Machine-learning estimates, not calculations

Calculations on Cl substituting for C complexed with Ti substituting for Si in 4H-CSi with ML-estimated HSE06 hybrid DFT yield an association energy (positive if bound) for Cl(C)[2+] + Ti(Si)[0] ⇌ (Cl(C)-Ti(Si))[2+] of 1.46 eV. With ML-predicted HSE06 hybrid DFT, we obtain for B substituting for Al complexed with Na substituting for Al in sapphire (Al2O3) an association energy (positive if bound) for neutral defects of 1.36 eV. Calculations on Cu on Hf's site next to N on O's site in monoclinic HfO2 (P21/c) with estimated HSE06 hybrid DFT yield an association energy (positive if bound) for Cu(Hf)[−] + N(O)[4+] ⇌ (Cu(Hf)-N(O))[3+] of 3.28 eV.